formula & symmetry & case & theory & remark & result \\
\hline
hexagonal Ti3Ge & P6_3/mmc & (0001) slab & ML-BEEF-vdW, on RPBE's structures & - & O adsorption energy (BEEF-vdW) -3.4 eV \\
Cs2NaTeSe2I & Amm2 & (010) surface & ML-r2SCAN+rVV10 & - & γ_surf 0.2 J m⁻² \\
rhombohedral Sb2Te2S & R-3m & H interstitial defect & ML-r2SCAN+rVV10 with HSE06 band edges & further charges may be stable & trap level Et − Ev (1+/0) 0.4 eV \\
orthorhombic ZnSnAsP & I2_12_12_1 & Sn-site Cr & ML-r2SCAN with HSE06 band edges & further charges may be stable & trap level Et − Ev (0/1−) 0.7 eV \\